formula, space group, method, remark, result
amorphous Ge29As22Se49, -, ML-r²SCAN with HSE06's shift, a learned potential made the glass; this method failed a lab check, estimated Tauc-plot optical bandgap 1.2 eV
intermetallic LaHg2, P6_3/mmc, ML-r2SCAN meta-GGA, -, plasma energy 3.0 eV